## rhombohedral HfIn$_{4}$Ga$_{2}$Al (R$\bar{3}$m, #166)
ML-r2SCAN results
spectral width of the hyperbolic regime: 0.000 eV

## tetragonal ZnNa2GeS4 (P-42m, no. 111)
ML-r2SCAN+rVV10 shifted to the HSE06 gap results
optical constant n at 589 nm: 2.19

## rhombohedral KSrBr$_{3}$ (R$\bar{3}$, #148)
ML-r2SCAN with spin–orbit coupling results
magnitude of the conduction-band spin splitting: 0.0 meV

## tetragonal CaMnH$_{2}$Cl$_{2}$ (P4mm, #99)
ML-r2SCAN shifted to the HSE06 gap with spin–orbit coupling results
double refraction at long wavelengths: 0.033

## rhombohedral thallium bismuth ditelluride (R$\bar{3}$m, #166)
ML-r2SCAN+rVV10 and r2SCAN results
Fröhlich α (holes): 0.308

## rhombohedral LaScAu$_{4}$Rh$_{2}$ (R$\bar{3}$m, #166)
ML-r2SCAN results
ħω_p (intraband, unscreened): 3.64 eV

## LuP2O2N3 (P21/c)
ML-r2SCAN results
E$_{g}$ (r2SCAN, no SOC): 4.64 eV

## monoclinic Ba$_{2}$SO$_{3}$F$_{4}$ (Cc, #9)
ML-r2SCAN results
vibrational free energy at 600 K: -88 meV atom⁻¹

## rhombohedral CaBi$_{10}$Pt$_{2}$ (R$\bar{3}$, #148)
ML-r2SCAN+rVV10 results
reflectance at 650 nm: 67.0 %

## Ba3Sr4Au4 (Immm)
ML-r2SCAN results
electrical resistivity times electron mean free path (ρ·λ) for transport along the best axis: 25.5 ×10⁻¹⁶ Ω m²

## Ti6Rh5Pt (Immm)
ML-r2SCAN results
66 component of the elastic stiffness tensor in Voigt notation: 69.6 GPa

## orthorhombic Sr$_{11}$Al$_{6}$SnTe$_{2}$ (Immm, #71)
ML-r2SCAN results
interband ε$_{2}$ at 1 eV: 15.2

## film of AlP (110) (F$\bar{4}$3m) on LaOF (100) (P4/nmm), coincidence cell 2
ML-r2SCAN+rVV10 with HSE06 band edges results
CBM of AlP relative to LaOF: -1.55 eV

## ZrCu6Au6 (Immm)
ML-r2SCAN results
interband ε$_{2}$ at 0.5 eV: 128

## rhombohedral ordered Sr$_{3}$As$_{0.5}$P$_{1.5}$ (R3, #146)
ML-HSE06 results
linear birefringence: 0.032

## Gd3OCSe2 (Pm), at 300 K
ML-r2SCAN results
median phonon scattering time for heat-carrying modes: 13.1 ps